ML-r²SCAN, quasi-harmonic to first order gives NiGeF₆ in R3̄, no. 148 a r²SCAN orientation-averaged coefficient of linear thermal expansion at room temperature of 21 ×10⁻⁶ K⁻¹.
ML-r²SCAN, quasi-harmonic to first order gives vanadium iron gallium germanide (V₃Fe₃GaGe) in Ia3̄, no. 206 a r²SCAN orientation-averaged coefficient of linear thermal expansion at room temperature of 11 ×10⁻⁶ K⁻¹.